These calculated values have been blurred a little, so none is exact

1. wurtzite aluminum nitride, lithium replacing aluminum complexed with a vacancy on the nitrogen sublattice (LiAl–VN): approximate HSE06 Eb (energy released on pairing) for Li_Al (q = -2) + V_N (q = +1) → (Li_Al–V_N) (q = -1) 2.22 eV